1. BaOsSi (space group P4/nmm, tetragonal): ML-r2SCAN meta-GGA elastic constant (C44) 4.6 GPa